Properties predicted by machine learning for possibly hypothetical materials (not simulated directly):

LaPdSiH(100) slab (P4/nmm); ML-RPBE; adsorption energy of OH by RPBE -1.45 eV
NaNi34Zn23AlGe5(001) slab (Cmmm); ML-r2SCAN; adsorption energy of F by r2SCAN -1.07 eV
Ca4Mg3Ag(100) slab (P4/mmm); ML-r2SCAN; adsorption energy of Cl by r2SCAN -3.09 eV
B2Al3As5 (Pmn21), (011) surface; ML-RPBE; adsorption energy of O by RPBE -0.32 eV
NbCo7Rh14Se30(105) slab (P4/mmm); an ML model of the study of adsorption in HSE06+D4 (starting from r2SCAN's structures); adsorption energy of H by HSE06+D4 -0.48 eV
SrO4Mg2(210) slab (P4_2/mnm); ML-r2SCAN; adsorption energy of CO by r2SCAN -1.26 eV
SmPt3B(111) slab (P4mm); ML-r2SCAN; adsorption energy of F by r2SCAN -1.62 eV
strontium chromite(100) slab (C2/m); ML-RPBE; adsorption energy of O by RPBE 1.65 eV
La6MgZn2(121) slab (Immm); ML-RPBE; adsorption energy of H by RPBE -0.77 eV
Rb2CaYbSb2(110) slab (P-4m2); ML-BEEF-vdW, on RPBE's structures; adsorption energy of H by BEEF-vdW -0.32 eV
Pt6Ge3Sb (Amm2), (010) surface; ML-RPBE; adsorption energy of H by RPBE -0.30 eV
UPd5Al(001) slab (P4/mmm); ML-r2SCAN; adsorption energy of H by r2SCAN -0.41 eV
Ca3Zn3Al (C2/m), (11-2) surface; an ML model of the study of adsorption in HSE06 (starting from r2SCAN+rVV10's structures); adsorption energy of C by HSE06 2.76 eV
molybdenum(VI) oxide(001) slab (P2_1/c); ML-r2SCAN; adsorption energy of CH3 by r2SCAN 0.49 eV
Cs2LiAsI6 (Fm-3m), (111) surface; ML-RPBE; adsorption energy of OH by RPBE 1.17 eV
LiSi2(10-11) slab (P6/mmm); ML-BEEF-vdW, on RPBE's structures; adsorption energy of N by BEEF-vdW -0.57 eV
Ru2TcGa (P321), (30-32) surface; ML-r2SCAN; adsorption energy of O by r2SCAN -0.88 eV
Pd3Be2(110) slab (Pm-3m); ML-RPBE; adsorption energy of H by RPBE -0.22 eV
Pd5Te2(100) slab (C2/c); ML-r2SCAN; adsorption energy of CO by r2SCAN -1.20 eV
Pr2MoC2(110) slab (P4_2/mnm); ML-RPBE; adsorption energy of S by RPBE -3.11 eV
Au4Zn2Sn3(101) slab (C2/m); ML-RPBE; adsorption energy of H by RPBE 0.32 eV
Mg3Ga2Pd3Rh8(11-20) slab (R-3m); an ML model of the study of adsorption in HSE06 (starting from r2SCAN's structures); adsorption energy of O by HSE06 0.07 eV
Na2Ba4O5(01-18) slab (R-3m); an ML model of the study of adsorption in HSE06 (starting from r2SCAN's structures); adsorption energy of F by HSE06 -0.11 eV
La2ZrS5(001) slab (Pnma); ML-BEEF-vdW, on RPBE's structures; adsorption energy of O by BEEF-vdW 0.93 eV
SrTi2SnO6(11-20) slab (R3m); an ML model of the study of adsorption in HSE06+D4 (starting from r2SCAN's structures); adsorption energy of H by HSE06+D4 0.12 eV
Fe2Pt (I4/mmm), (103) surface; an ML model of the study of adsorption in HSE06+D4 (starting from r2SCAN's structures); adsorption energy of OH by HSE06+D4 -0.90 eV
Rb3Cu8S6(40-1) slab (C2/m); an ML model of the study of adsorption in HSE06 (starting from r2SCAN's structures); adsorption energy of H by HSE06 -0.19 eV
Ba14SrPd(010) slab (Amm2); ML-r2SCAN; adsorption energy of CO by r2SCAN -1.69 eV
Cs4Mg4Te6As5P (R3), (0001) surface; an ML model of the study of adsorption in HSE06 (starting from r2SCAN+rVV10's structures); adsorption energy of CO by HSE06 -0.18 eV
Na3Au(211) slab (Pm-3m); an ML model of the study of adsorption in HSE06 (starting from r2SCAN's structures); adsorption energy of S by HSE06 -1.77 eV
SrAl3Ge2(10-11) slab (R-3m); an ML model of the study of adsorption in HSE06+D4 (starting from r2SCAN+rVV10's structures); adsorption energy of H by HSE06+D4 -0.50 eV
Ca8Pd7Pt49(10-11) slab (R-3m); ML-r2SCAN; adsorption energy of H2O by r2SCAN -0.92 eV